Within ML-r2SCAN+U and HSE06, CaNi(CO3)2 [R-3] is found to have an electronic permittivity of 2.91.
Within ML-r2SCAN and r2SCAN+rVV10, Mo$_4$NiCd$_3$MgS$_8$O$_4$ [I-42m, No. 121] is found to have an electronic permittivity of 8.6.
Sr$_6$YCrB$_6$O$_{18}$ [R-3, No. 148] was studied in ML-HSE, where its electronic permittivity equals 3.03.
Tb$_2$Ba$_3$O$_5$Cl$_2$ [P2$_1$, No. 4] was studied in ML-r²SCAN, where its electronic permittivity equals 3.58.
Na2ZrTeO6 [R-3] was studied in ML-r²SCAN, where its electronic permittivity by r2SCAN equals 3.71.
V$_2$Ca$_3$O$_3$S$_4$ [P6$_3$, No. 173] was studied in ML-r2SCAN+U and HSE06, where its electronic permittivity equals 5.23.
Within ML-HSE, SrSiN$_2$ [I-42d, No. 122] is found to have an electronic permittivity of 4.52.
cadmium uranate [P2$_1$/c, No. 14] was studied in ML-PBEsol+U, where its electronic permittivity equals 5.21.
Within ML-r²SCAN, rubidium ditungstate [R-3m, No. 166] is found to have an electronic permittivity of 3.85.
ordered Mg$_{0.125}$Cd$_{0.875}$Te$_{0.0625}$S$_{0.9375}$ [P-1, No. 2] was studied in ML-r²SCAN, where its electronic permittivity by r2SCAN equals 5.54.
Within ML-HSE, Pb$_2$As$_3$O$_6$Cl [P2$_1$/m, No. 11] is found to have an electronic permittivity of 4.03.
GaRhO3 [R-3] was studied in ML-r²SCAN, where its electronic permittivity by r2SCAN equals 6.84.
LuSbSe$_3$ [R3m, No. 160] was studied in ML-r²SCAN, where its electronic permittivity by r2SCAN equals 11.6.
cesium chlorate [R3m, No. 160] was studied in ML-r²SCAN, where its electronic permittivity equals 2.44.
Within ML-r²SCAN, Zn$_4$Mg$_8$Sr$_3$Ba$_3$F$_{36}$ [I-4, No. 82] is found to have an electronic permittivity of 2.18.
Within ML-r²SCAN, Ca$_4$NiGeRu$_2$O$_{12}$ [P-1, No. 2] is found to have an electronic permittivity of 6.97.
Within ML-HSE, PdK$_2$Br$_3$Cl [P4/mmm, No. 123] is found to have an electronic permittivity of 3.02.
Within ML-r2SCANh, Ti$_5$SrO$_{11}$ [P2$_1$/c, No. 14] is found to have an electronic permittivity of 5.05.
TbCrTiO5 [Pbam] was studied in ML-r²SCAN, where its electronic permittivity equals 5.16.
Within ML-r²SCAN, RbLiPbS2 [C2/m] is found to have an electronic permittivity by r2SCAN of 4.60.
Hg$_3$Sb$_4$O$_6$F$_6$ [R3, No. 146] was studied in ML-r2SCAN+U and HSE06, where its electronic permittivity equals 3.72.
Within ML-HSE, xenon dibromide [Imma, No. 74] is found to have an electronic permittivity of 4.11.
Within ML-HSE, HfDy$_2$O$_5$ [C2/c, No. 15] is found to have an electronic permittivity of 3.78.
Within ML-r2SCANh, Bi$_5$BaRb$_{11}$O$_{13}$ [I4$_1$/acd, No. 142] is found to have an electronic permittivity of 3.34.
Within ML-HSE, NiCs$_3$O$_3$ [P-1, No. 2] is found to have an electronic permittivity of 3.37.
Within ML-r²SCAN, ordered Ba$_{0.5}$Ca$_{0.5}$SnO$_3$ [Pmn2$_1$, No. 31] is found to have an electronic permittivity of 4.10.
SnBeCs$_2$Te$_4$ [R-3, No. 148] was studied in ML-HSE, where its electronic permittivity equals 5.31.
AlInMgTe$_4$ [I-4, No. 82] was studied in ML-r2SCAN and r2SCAN+rVV10, where its electronic permittivity equals 7.06.
VTi$_3$RaO$_9$ [C2/c, No. 15] was studied in ML-HSE, where its electronic permittivity equals 4.53.
Within ML-r²SCAN, sodium yttrium sulfate [P2$_1$3, No. 198] is found to have an electronic permittivity by r2SCAN of 2.47.
ordered Ba$_{1.5}$Ca$_{0.5}$AgO$_3$ [Pnma, No. 62] was studied in ML-HSE06, on the structure from r2SCANh, where its electronic permittivity in HSE06 equals 4.77.
TcTeS [I4/mmm, No. 139] was studied in ML-HSE, where its electronic permittivity equals 16.7.